AlMo6Na9O24 (space group No. 148), (11-20) facet | ML-r2SCAN meta-GGA | ionization energy 6.69 eV
AgInSi2O6 (space group C2/c), Tb on Ag's site | ML-HSE06 hybrid DFT (remark: further charges may be stable; 4f levels left out) | transition level above valence band (+1/0) 3.25 eV